Estimates, from a fitted model

# ML-estimated band gap [eV]; ML-estimated volume per atom [Å³ per atom]
CuSbSCl₂, 1.7 22.1
Rb₂AgBiCl₆ (rubidium silver bismuth chloride), 2.7 30.5
GdMn₀.₀₈Fe₀.₉₂O₃, 2.1 11.52
Si₀.₈₅Sn₀.₁₅Te₂, 1.1 32.7
Rb3NaBi3Br13, 2.7 35.8
CrSO4, 3.4 11.70
Ti₀.₉Mn₀.₁O₂, 2.9 10.76
CaTiTe₄PtO₁₄, 2.5 13.93
monoclinic Cs₂.₉₅Ag₀.₀₅HSe₂O₈ (#12), 4.3 19.58
Sn₀.₇In₀.₃S, 1.2 24.0
SnPbS₁.₅Se₀.₅, 0.9 25.8
CdTe₀.₉₉S₀.₀₁, 1.5 33.2
BaCo₀.₃₁Ni₀.₆₉S₂, 0.71 22.4
Cd₀.₄Mg₀.₆Se, 3.0 26.7
Cu₅Sn₂S₅.₆Se₁.₄, 1.1 20.4
InAs₃, 0.58 23.1
CuNbO2, 1.2 12.02
Na₀.₈₂K₀.₁₈Br, 6.8 28.6
NaCe0.9Nd0.1O2, 3.0 15.06
CaMn₀.₉₅Co₀.₀₅O₃, 1.4 10.40
Sr₀.₇₁Eu₀.₂₉MnO₃, 1.4 11.45
P₀.₉Ge₀.₁, 1.3 20.6
Nd₀.₉Y₀.₁S₃, 2.1 21.7
Ge₀.₈₅TePb₀.₁₅, 0.54 28.3
Cd₀.₇Be₀.₃Te, 2.2 29.7
Bi₁.₉₇Y₀.₀₃SeO₂, 1.1 18.89
Rb₃Li₄B₇S₁₄, 3.6 22.2
Sn₀.₉₉Ge₀.₀₁Se, 0.9 26.7
CsTbSe₂, 2.9 32.3
Tl₂SiSe₃, 1.7 28.7
Sr₂NdRhO₆, 0.75 14.13
Na₃Sb₀.₀₈As₀.₉₂S₄, 3.0 22.5